Surrogate-model predictions

Calculations on B20 PdGa(100)/α-Ti3AlC2(0001) with ML-estimated r²SCAN+rVV10 yield a work of separation per unit area of 3.7 J/m². Calculations on cubic LuNiSb(110)/monoclinic HfSe3(10-1) with ML-estimated r²SCAN+rVV10 yield a work of separation per unit area of 1.78 J/m². Calculations on Ir(001) in contact with OsO2(101) with ML-estimated r²SCAN+rVV10 (remark: this method has passed no lab check, and failed one on pairs that react) yield an interface separation energy of 3.2 J/m². Calculations on orthorhombic BaPd(010)/chalcopyrite ZnSnSb2(110) with ML-estimated r²SCAN+rVV10 (remark: this method failed a lab check: work of separation) yield a work of separation per unit area of 1.13 J/m². Calculations on orthorhombic YGe(010)/monoclinic ZrO2(111) with ML-estimated r²SCAN+rVV10 (remark: this method failed a lab check: work of separation) yield a work of separation per unit area of 1.33 J/m². Calculations on cubic TiIr3(100)/cubic La(100) with ML-estimated r²SCAN+rVV10 yield a work of separation per unit area of 4.18 J/m². Calculations on tetragonal Sr2TiO4(001)/PbFCl-type BaHBr(001) with ML-estimated r²SCAN+rVV10 yield a work of separation per unit area of 0.27 J/m². With ML-estimated r²SCAN+rVV10, we obtain for Ru(0001) on Ti2N(101) (anti-rutile structure) (remark: this method has passed no lab check, and failed one on pairs that react) an interface separation energy of 4.13 J/m². Calculations on cubic NiAl(110)/hexagonal NbN(10-12) with ML-estimated r²SCAN+rVV10 yield a work of separation per unit area of 3.33 J/m². With ML-estimated r²SCAN+rVV10, we obtain for monoclinic Pt3Si(110)/L12 NbRh3(110) a work of separation per unit area of 4.41 J/m². Calculations on vacancy-ordered double perovskite Cs2ZrCl6(110)/X1-La2SiO5(100) with ML-estimated r²SCAN+rVV10 yield a work of separation per unit area of 0.35 J/m². With ML-estimated r²SCAN+rVV10, we obtain for hexagonal WN(10-10)/hexagonal InGaO3(11-20) (remark: this method failed a lab check: work of separation) a work of separation per unit area of 1.43 J/m². Calculations on cubic Ti2C(111)/orthorhombic W2C(101) with ML-estimated r²SCAN+rVV10 yield a work of separation per unit area of 5.14 J/m². With ML-estimated r²SCAN+rVV10, we obtain for P63/mmc Zr(10-10) on Cmcm ZrSi2(021) a work of separation per unit area of 3.56 J/m². Calculations on R-3m HgIn(11-20) on C2/m HgCdO2(100) with ML-estimated r²SCAN+rVV10 (remark: this method failed a lab check: work of separation) yield a work of separation per unit area of 0.88 J/m². With ML-estimated r²SCAN+rVV10, we obtain for hexagonal NdGa2(10-11)/orthorhombic ZrPtGe(100) a work of separation per unit area of 2.85 J/m². With ML-estimated r²SCAN+rVV10, we obtain for Imm2 Cu2SnTe3(010) on Pnma LaLuO3(100) (remark: this method failed a lab check: work of separation) a work of separation per unit area of 0.94 J/m². Calculations on cubic ZrIr3(100)/cubic CoSi(100) with ML-estimated r²SCAN+rVV10 yield a work of separation per unit area of 4.67 J/m². With ML-estimated r²SCAN+rVV10, we obtain for hexagonal Zr3Al3C5(0001)/tetragonal AgAlS2(101) (remark: this method failed a lab check: work of separation) a work of separation per unit area of 1.74 J/m². Calculations on Nb(110) in contact with Si-ended Ti3SiC2(0001) with ML-estimated r²SCAN+rVV10 (remark: this method has passed no lab check, and failed one on pairs that react) yield an interface separation energy of 4.74 J/m². Calculations on cubic Ca(100)/cubic Rb3AuO(110) with ML-estimated r²SCAN+rVV10 (remark: this method failed a lab check: work of separation) yield a work of separation per unit area of 1.42 J/m². Calculations on Im-3m Ta(110) on Pnnm RuAs2(010) with ML-estimated r²SCAN+rVV10 (remark: this method failed a lab check: work of separation) yield a work of separation per unit area of 3.92 J/m². Calculations on P-31m Ta2N(0001) on Pm-3m SrMg(111) with ML-estimated r²SCAN+rVV10 yield a work of separation per unit area of 2.7 J/m². Calculations on tetragonal TiH2(112)/hexagonal Cr2AlC(10-10) with ML-estimated r²SCAN+rVV10 yield a work of separation per unit area of 1.75 J/m².